Compound & Theory & Remark & n at 633 nm \\
\hline
72B$_{2}$O$_{3}$-19Al$_{2}$O$_{3}$-9Y$_{2}$O$_{3}$ glass (mol%) & ML-r2SCAN with HSE06's shift & a learned potential made the glass; this method failed a lab check & 1.569 \\
88TiO$_{2}$-12TeO$_{2}$ glass (mol%) & ML-r2SCAN with HSE06's shift & a learned potential made the glass; this method failed a lab check & 2.402 \\
amorphous Hf51Al28Co21 oxide & ML-r2SCAN with HSE06's shift & a learned potential made the glass; this method failed a lab check & 1.997 \\
70.5SiO$_{2}$-13.6K$_{2}$O-15.9SrO glass (mol%) & ML-r2SCAN with HSE06's shift & a learned potential made the glass; this method failed a lab check & 1.520 \\
Al$_{0.57}$Si$_{0.43}$O$_{1.063}$N$_{0.434}$ glass & ML-r2SCAN with HSE06's shift & a learned potential made the glass; this method failed a lab check & 1.744 \\
amorphous Zr88Na12 oxynitride with 23% N & ML-r2SCAN with HSE06's shift & a learned potential made the glass; this method failed a lab check & 2.333 \\
62GeO$_{2}$-26.6In$_{2}$O$_{3}$-11.4SiO$_{2}$ glass (mol%) & ML-r2SCAN with HSE06's shift & a learned potential made the glass; this method failed a lab check & 1.871 \\
amorphous Si53La34B13 oxide & ML-r2SCAN with HSE06's shift & a learned potential made the glass; this method failed a lab check & 1.715 \\
Si$_{0.59}$Zr$_{0.34}$B$_{0.07}$O$_{1.196}$N$_{0.513}$ glass & ML-r2SCAN with HSE06's shift & a learned potential made the glass; this method failed a lab check & 1.916 \\
Al$_{0.68}$Ga$_{0.21}$Si$_{0.11}$O$_{0.622}$N$_{0.622}$ glass & ML-r2SCAN with HSE06's shift & a learned potential made the glass; this method failed a lab check & 1.931 \\
75SiO$_{2}$-14GeO$_{2}$-11CaO glass (mol%) & ML-r2SCAN with HSE06's shift & a learned potential made the glass; this method failed a lab check & 1.523 \\
Al$_{0.39}$Hf$_{0.33}$Zr$_{0.28}$O$_{0.847}$N$_{0.639}$ glass & ML-r2SCAN with HSE06's shift & a learned potential made the glass; this method failed a lab check & 2.284 \\
Mg–Al–O–N glass (39.4 at.% Mg, 10.5 at.% Al, 40.1 at.% O and 10 at.% N) & ML-r2SCAN with HSE06's shift & a learned potential made the glass; this method failed a lab check & 1.800 \\
61.7TiO$_{2}$-31.9ZrO$_{2}$-6.4Al$_{2}$O$_{3}$ glass (mol%) & ML-r2SCAN with HSE06's shift & a learned potential made the glass; this method failed a lab check & 2.274 \\
94.2Ta$_{2}$O$_{5}$-5.8TiO$_{2}$ glass (mol%) & ML-r2SCAN with HSE06's shift & a learned potential made the glass; this method failed a lab check & 2.115 \\
Si$_{0.93}$La$_{0.07}$O$_{1.045}$N$_{0.614}$ glass & ML-r2SCAN with HSE06's shift & a learned potential made the glass; this method failed a lab check & 1.729 \\
amorphous Te60Zr32Si8 oxynitride with 47% N & ML-r2SCAN with HSE06's shift & a learned potential made the glass; this method failed a lab check & 2.426 \\
amorphous Al61P35Si4 oxide & ML-r2SCAN with HSE06's shift & a learned potential made the glass; this method failed a lab check & 1.561 \\
amorphous Al55Ta26Mg19 oxide & ML-r2SCAN with HSE06's shift & a learned potential made the glass; this method failed a lab check & 1.822 \\
amorphous As40In26Zn19Sn15 oxide & ML-r2SCAN with HSE06's shift & a learned potential made the glass; this method failed a lab check & 1.949 \\
69.2Ta$_{2}$O$_{5}$-23.1Bi$_{2}$O$_{3}$-7.7SiO$_{2}$ glass (mol%) & ML-r2SCAN with HSE06's shift & a learned potential made the glass; this method failed a lab check & 2.157 \\
64.7Y$_{2}$O$_{3}$-31.9SiO$_{2}$-3.4Ga$_{2}$O$_{3}$ glass (mol%) & ML-r2SCAN with HSE06's shift & a learned potential made the glass; this method failed a lab check & 1.903 \\
amorphous Pt66La34 oxide & ML-r2SCAN with HSE06's shift & a learned potential made the glass; this method failed a lab check & 2.126 \\
amorphous Zn34Ag34In17Sn15 oxide & ML-r2SCAN with HSE06's shift & a learned potential made the glass; this method failed a lab check & 2.233 \\